Q: What does ML-r²SCAN give for Mg2Ga9SiAsPt4 (P4/mmm)?
A: The width of hyperbolic range is 0.000 eV.

Task: estimate the ML-r²SCAN+rVV10 result for Zn$_{2}$In$_{2}$ClF (Pmc2$_{1}$).
Answer: width of hyperbolic range 0.449 eV

Q: What does ML-r²SCAN give for CaGa$_{2}$Al$_{6}$ (P4/mmm)?
A: The width of hyperbolic range is 0.000 eV.

Task: estimate the ML-r²SCAN result for ordered HfGe$_{0.25}$Si$_{0.75}$ (Pm).
Answer: width of hyperbolic range 0.000 eV

Q: What does ML-r²SCAN give for Mg$_{2}$NiIr (P4/mmm)?
A: The width of hyperbolic range is 0.000 eV.

Q: What does ML-r²SCAN give for Nb$_{3}$SiB (Cmcm)?
A: The width of hyperbolic range is 0.000 eV.

Q: What does ML-r²SCAN give for Ca9Mn14Ga12Sb7 (P4mm)?
A: The width of hyperbolic range is 0.009 eV.

Q: What does ML-r²SCAN give for As$_{3}$GeB (Cmcm)?
A: The width of hyperbolic range is 0.047 eV.

Q: What does ML-r²SCAN give for Y$_{5}$Mg$_{4}$La (P4/mmm)?
A: The width of hyperbolic range is 0.000 eV.

Q: What does ML-r²SCAN give for CrMn$_{3}$ (Cm)?
A: The width of hyperbolic range is 0.000 eV.

Task: estimate the ML-r²SCAN result for Ta$_{4}$Ti$_{5}$Pt$_{2}$ (C2/m).
Answer: width of hyperbolic range 0.000 eV

Task: estimate the ML-r²SCAN result for Mg$_{2}$PtFe (Cmcm).
Answer: width of hyperbolic range 0.000 eV

Task: estimate the ML-r²SCAN result for LaPd$_{2}$P (Cmcm).
Answer: width of hyperbolic range 0.000 eV

Q: What does ML-r²SCAN give for Hf$_{4}$TaC$_{4}$ (I4/m)?
A: The width of hyperbolic range is 0.000 eV.

Q: What does ML-r²SCAN+rVV10 give for Hg$_{3}$SeS$_{2}$ (Cmc2$_{1}$)?
A: The width of hyperbolic range is 0.000 eV.

Task: estimate the ML-r²SCAN result for Mg$_{4}$Ag$_{2}$Ir (R$\bar{3}$m).
Answer: width of hyperbolic range 0.000 eV

Task: estimate the ML-r²SCAN result for Ca3TiNb3N8 (R-3m).
Answer: width of hyperbolic range 0.000 eV

Q: What does ML-r²SCAN give for Hf$_{2}$In$_{2}$Ga$_{5}$Fe (P4/mmm)?
A: The width of hyperbolic range is 0.000 eV.

Task: estimate the ML-r²SCAN result for LaZr$_{2}$Ge$_{2}$Sn$_{2}$ (R$\bar{3}$m).
Answer: width of hyperbolic range 0.000 eV

Task: estimate the ML-r²SCAN result for Ca$_{2}$Mg$_{6}$Al (P$\bar{3}$m1).
Answer: width of hyperbolic range 0.000 eV

Task: estimate the ML-r²SCAN result for Nb2NiIr5 (Amm2).
Answer: width of hyperbolic range 0.000 eV

Task: estimate the ML-r²SCAN result for NaSi$_{2}$ (Imma).
Answer: width of hyperbolic range 0.379 eV

Q: What does ML-r²SCAN give for BaPdAgIn (R3m)?
A: The width of hyperbolic range is 0.000 eV.

Task: estimate the ML-r²SCAN+rVV10 result for Zr2In14Bi7Te26 (P63/m).
Answer: width of hyperbolic range 0.001 eV

Task: estimate the ML-r²SCAN result for Ca2RuInN (P4/mmm, #123).
Answer: width of hyperbolic range 0.000 eV

Q: What does ML-r²SCAN give for Zn2MnRu3 (R-3m)?
A: The width of hyperbolic range is 0.000 eV.

Task: estimate the ML-r²SCAN result for Ta4VIr3 (Pmmm).
Answer: width of hyperbolic range 0.000 eV

Q: What does ML-r²SCAN give for YIrPtGe$_{2}$ (P4/nmm)?
A: The width of hyperbolic range is 0.000 eV.

Task: estimate the ML-r²SCAN result for Sr$_{2}$Si$_{3}$SbPd$_{4}$Rh$_{2}$ (C2/c).
Answer: width of hyperbolic range 0.000 eV

Task: estimate the ML-r²SCAN result for YBi$_{2}$Pb$_{5}$O$_{7}$ (Cm).
Answer: width of hyperbolic range 0.884 eV

Q: What does ML-r²SCAN give for La2Ir4GeP3 (P-4m2)?
A: The width of hyperbolic range is 0.000 eV.

Task: estimate the ML-r²SCAN result for Sr5AuZn4 (P4/mmm).
Answer: width of hyperbolic range 0.000 eV